Task: estimate the ML-DFT (r2SCAN) result for Rh3Zn2Al (space group P4/mmm, no. 123).
Answer: plasma frequency 6.2 eV

Task: estimate the ML-DFT (r2SCAN) result for Sr4Cu2PdAu (space group R-3m, no. 166).
Answer: plasma frequency 4.1 eV